formula  symmetry  theory  effective mass of electrons [mₑ]
Pt2Pd4Mg3Li6O18  No. 100  ML-DFT (r2SCAN)  1.08
Ca2MgFe(NO3)4  C2/m  ML-r2SCAN+U  8.5
RbH2SeBr  No. 51  ML-r2SCAN+rVV10  0.41
Ta10SrSiO19  No. 173  ML-DFT (r2SCAN)  6.0
magnesium antimonate  No. 136  ML-r2SCAN+U  0.30
HfURbO5  No. 15  ML-r2SCAN+U  4.1
calcium pyroarsenate  No. 12  ML-DFT (r2SCAN)  0.52
C8H24Br2N4  No. 14  ML-r2SCAN+rVV10  1.14